Provenance: each value below was estimated by a machine-learned model emulating the named method, and none was calculated or measured. Some random noise has been added.

Property: association energy for neutral defects (positive if bound); system: a substitutional selenium impurity at the oxygen site complexed with a titanium interstitial in rutile (titania); ML-estimated HSE06 value: 0.0 eV.
The ML-estimated HSE06 number for the E_bind (energy cost of separating the pair) for neutral defects of an interstitial lithium atom adjacent to an interstitial manganese atom in cubic zinc(II) sulfide is 0.68 eV.
The binding energy (positive if they attract) (between neutral defects) obtained with ML-estimated HSE06 for S replacing O complexed with Sb replacing O in α-quartz GeO2 (P3_121) is -0.5 eV.
For the Va$_{\mathrm{O}}$-B$_{\mathrm{Be}}$ complex in bromellite (BeO), the pair binding energy (positive means attraction) for neutral pair from neutral constituents expected from ML-estimated HSE06 is -0.6 eV.
In the case of Ni on Mo's site next to interstitial Ag in 2H-MoS2 (P63/mmc), the binding energy of the complex (neutral pair from neutral constituents, energy cost of separating the pair) from ML-estimated HSE06 is about 1.43 eV.
